Neither calculated nor measured, every value below is a machine-learned model's estimate of what the named method would find. Some random noise has been added.

Checked the ML-r2SCAN+rVV10 film-substrate work of separation (including relaxation, with the impurity remaining on the surface where it is more stable) for a layer of Ni(001) on a substrate of rock salt-type SrO(001) with O impurities at 5.7e14 cm⁻² sandwiched between them (remark: this method failed a lab check: a work of adhesion's change between two substrates) and got 0.8 J/m².
The relaxed work of adhesion obtained with ML-r2SCAN+rVV10 for Cu(001) on SnO2(110) (rutile structure) with 8.2e14 C atoms per square centimetre where the two meet (remark: this method failed a lab check: a work of adhesion's change between two substrates) is about 1.5 J/m².
ML-r2SCAN predicts the relaxed work of separation (impurity left on the energetically preferred surface) for the Na(110)/SnO(001) (litharge structure) junction incorporating a sheet density of 7.8e14 Cl atoms per cm² (remark: not checked against measurements) to be about 0.4 J/m2.
The table lists the ML-r2SCAN work of separation for MnP-type NiSi(011) coated with Cu(111), with Cl at an areal density of 3.8 nm^-2 at the boundary (remark: not checked against measurements) as 0.6 J/m².
For Ag(111)/ruthenium diboride-type OsB2(210) with a sheet density of 3.8e14 P atoms per cm² between film and substrate (remark: this method has passed no lab check, and failed one on pairs that react), we find the ML-r2SCAN+rVV10 relaxed work of separation (impurity left on the energetically preferred surface) to be 1.1 J/m².
Checked the ML-r2SCAN interfacial work of separation (both surfaces relaxed, impurity retained by the one that binds it more strongly) for Au(111) bonded to Pt-ended PtCoO2(0001) (delafossite structure) with 12.5 H atoms per square nanometre in between (remark: not checked against measurements) and got 0.2 J/m2.
